TaI₃ (No. 12)
functional: ML-HSE06 hybrid DFT
electronic permittivity: 6.25

amorphous Si57La28Y15 oxide
functional: an ML model of a learned potential
density: 3.99 g/cm³

Fe2NbSi (Fm-3m), (221) surface
functional: ML-RPBE
adsorption energy of O by RPBE: -1.53 eV

Ta₃InGa₃P₆N₁₉ (No. 2)
functional: ML-r2SCAN meta-GGA
estimated band gap: 1.48 eV

NiHgO₂ (No. 166)
functional: ML-r2SCAN meta-GGA
static dielectric constant: 10.2

Be5Ge2Sn3N10 (P-4m2), temperature: 300
functional: ML-r2SCAN meta-GGA
mean lattice thermal conductivity with one isotope of each element at 300 K by the Boltzmann equation in r2SCAN: 42 W/(m K)

K₆Nb₁₂VCo₂Br₆Cl₃₆ (No. 148)
functional: ML-HSE06 hybrid DFT
electronic permittivity: 4.27

Pm-3m CuAu3(100) on F-43m YNiSb(110)
functional: ML-r2SCAN+rVV10
remark: this method failed a lab check
work of separation: 2.49 J/m²